Estimates, from a fitted model

ML-estimated coefficient of thermal expansion [10⁻⁶ K⁻¹]:
Cr4V6Ba5O26, 9.7
Fe2Ni3Ge3O12, 8.2
Zr1.96Y0.04CSe, 9.1
Sn2O7Au2, 7.0
CoPt4, 11.4
Zn2Si, 13.6
Ga2S3Br12, 31.5
Ce3Al3.85Yb0.15Si6, 11.8
Ti0.902Zr0.114Al0.492Sn0.492, 10.8
SnTi3O8 [#60], 7.6
Cd0.14TePb0.86, 20.7
KSiS2, 23.0
Fe2Si0.159I0.0144N0.7066, 15.6
KTb2Ag3Te5, 16.8
Hf2CBr, 10.9
CoSiNiO4, 10.4
Pt3Ti4CaO12, 7.9
CsZn10FeSe2S10, 9.7
In6SnSe10, 12.8
Mg2.99La0.01Sb1.5Bi0.5, 21.3
Ta5ErO14, 4.7
Cr0.15Fe0.85 [Fm-3m], 11.9
VRu0.7Rh0.3, 9.2
CsBr0.9I0.1, 47.9